{"formula": "TlAgBaCl6", "sg": "#149", "xc": "ML-r²SCAN+rVV10", "conduction-band effective mass [m0]": 0.83}
{"formula": "RaF2", "sg": "#141", "case": "interstitial radium diffusion, ion charge: 2, path: the easiest", "xc": "ML-HSE06 on a learned potential's paths", "E_mig [eV]": 0.71}
{"formula": "Mg13GeO7Se7", "sg": "R3", "case": "(12-38) surface", "xc": "ML-DFT (r2SCAN)", "γ_surf [J m-2]": 0.71}
{"formula": "CaMg3Fe4H4O12", "sg": "#186", "case": "absolute temperature 300 K", "xc": "ML-DFT (r2SCAN)", "lattice thermal conductivity κ_pure of isotopically pure material [W/m-K]": 5.1}
{"formula": "I41/a SrZnF4(001) on I-42d CdGeAs2(100)", "xc": "ML-r²SCAN+rVV10", "remark": "this method failed a lab check", "work of interfacial separation [J m-2]": 0.50}
{"formula": "film of crystalline W3ReN4 on a-ZrO2, with 7 O/nm² at the interface", "xc": "ML-DFT (r2SCAN)", "remark": "a learned potential made the glass; this method failed a lab check", "EWF [eV]": 5.16}
{"formula": "In2Te5", "sg": "#12", "xc": "ML-r²SCAN+rVV10", "bulk modulus [GPa]": 19.9}
{"formula": "YMnN3", "sg": "#2", "xc": "ML-hybrid DFT (HSE06)", "high-frequency dielectric constant": 9.4}